Output of a DFT surrogate for known or invented materials (not simulated directly).

We ran ML-r2SCAN meta-GGA on MgCaGe2 (Pnma) and found that its net magnetic moment μ is 0.000 μB per atom.

We ran ML-r2SCAN meta-GGA on TlPd4Y5 (P4/mmm) and found that its cohesion energy is 4.71 eV/atom.